Estimated by a model fitted to DFT

Within estimated HSE06 hybrid DFT, the Be(Si)–Cl(C) complex in 3C-SiC is found to have a binding energy (positive if they attract) (Be_Si(-2) + Cl_C(+3) → Be_Si–Cl_C(+1)) of 4.41 eV.
The As(Si)–Liᵢ complex in c-Si was studied in ML-predicted HSE06 hybrid DFT, where its binding energy (positive if they attract) (As_Si(+1) + Li_i(+1) + 2 e⁻ → As_Si–Li_i(0)) equals 0.04 eV.
Within ML-HSE06 hybrid DFT, the Br(N)–Ti(Si) complex in β-Si₃N₄ in P6₃/m is found to have a binding energy (positive if they attract) (Br_N(0) + Ti_Si(-2) → Br_N–Ti_Si(-2)) of 1.17 eV.
Within surrogate HSE06 hybrid DFT, the Hf(Ge)–V(Ge) complex in diamond-cubic Ge is found to have a binding energy (positive if they attract) (Fermi level at the valence band's top) of 1.23 eV.